Surrogate-model predictions

{"compound": "P3121 GeO2(10-11) on Fm-3m BaF2(110)", "method": "ML-estimated r2SCAN+rVV10", "work of separation W_sep [J/m2]": 0.93}
{"compound": "R-3 CaSnO3(10-14) on Pm-3m SrTiO3(110)", "method": "ML-estimated r2SCAN+rVV10", "work of separation W_sep [J/m2]": 1.83}
{"compound": "film of V5Si3(100) [I4/mcm] on LaSb(100) [Fm-3m]", "method": "ML-estimated r2SCAN+rVV10", "work of separation W_sep [J/m2]": 2.52}
{"compound": "film of SrPd2(100) [Fd-3m] on Pt(110) [Fm-3m]", "method": "ML-estimated r2SCAN+rVV10", "work of separation W_sep [J/m2]": 3.47}
{"compound": "Pnnm PtGe2(010) on P-3m1 CaZn2As2(10-11)", "method": "ML-estimated r2SCAN+rVV10", "remark": "this method failed a lab check: work of separation", "work of separation W_sep [J/m2]": 0.84}
{"compound": "film of ZrH2(112) [I4/mmm] on Nb3Si2(100) [P4/mbm]", "method": "ML-estimated r2SCAN+rVV10", "work of separation W_sep [J/m2]": 2.93}
{"compound": "Ir(111) on Y2Si2O7(110) (thortveitite type)", "method": "ML-estimated r2SCAN+rVV10", "remark": "this method failed a lab check: a work of adhesion's change between two substrates", "work of separation W_sep [J/m2]": 1.09}
{"compound": "film of Co2Si(100) [Pnma] on Ru(0001) [P63/mmc]", "method": "ML-estimated r2SCAN+rVV10", "work of separation W_sep [J/m2]": 4.69}
{"compound": "film of Mo2C(111) [Pbcn] on MgCu2(100) [Fd-3m]", "method": "ML-estimated r2SCAN+rVV10", "work of separation W_sep [J/m2]": 3.51}
{"compound": "film of YbHg(110) [Pm-3m] on ZrRu(100) [Pm-3m]", "method": "ML-estimated r2SCAN+rVV10", "work of separation W_sep [J/m2]": 3.08}
{"compound": "film of RuAl(110) [Pm-3m] on Cu3Al(100) [Pmmn]", "method": "ML-estimated r2SCAN+rVV10", "work of separation W_sep [J/m2]": 3.8}
{"compound": "film of MoP2(010) [Cmc21] on HfZrO4(001) [P-1] [baddeleyite (001)]", "method": "ML-estimated r2SCAN+rVV10", "remark": "this method failed a lab check: work of separation", "work of separation W_sep [J/m2]": 0.9}